We used a machine-learned model to estimate what the named method would give for every value below; these are not calculations or measurements. Some random noise has been added.

Modelling an Al interstitial neighboring a Bi substitutional (Al_i–Bi_Si) in elemental silicon with ML-estimated HSE06 hybrid DFT, one finds that the E_bind for neutral defects (isolated defects minus complex) is -0.1 eV.
We consider a complex of one vacancy and three Ge on adjoining lattice sites in diamond cubic Si (Fd-3m) (remark: all defects neutral), for which the ML-estimated HSE06 hybrid DFT cumulative binding energy is 0.97 eV.
Based on ML-estimated HSE06 hybrid DFT, the capture energy (drop in energy on adding one neutral interstitial to the neutral cluster) for an extra manganese atom between lattice sites bound to the vacancy-dopant cluster GaV in Si is estimated at 2.88 eV.
Estimated E$_{bind}$ (isolated defects minus complex) for neutral pair from neutral constituents for Si-site Ca complexed with a vanadium interstitial defect in zinc-blende SiGe (F-43m, No. 216, chemically ordered alloy) (ML-estimated HSE06 hybrid DFT): about 2.3 eV.
In the case of a vacancy of Ge next to Pt on Ge's site in diamond-cubic Ge (Fd-3m), the pairing energy (positive means attraction) for neutral pair from neutral constituents from ML-estimated HSE06 hybrid DFT is 1.6 eV.
